Q: What does ML-r²SCAN+rVV10 give for triclinic C9H10CuN6O [P-1, #2]?
A: The mh is 14 m_0.

Q: What does ML-r²SCAN give for cubic ScIrO3 [Pm-3m, #221]?
A: The optical dielectric constant calculated with r2SCAN is 9.

Q: What does ML-HSE06 give for the (211) surface of RbMgCl3 [Pm-3m] (from the bulk band edges)?
A: The ionization energy is 8.5 eV.

Q: What does ML-r²SCAN give for the (In_Ta + Ta_In) defect complex in monoclinic Ca2InTaO6 [C2/m, #12] (charge: 0)?
A: The close anti-site pair energy is 0.9 eV.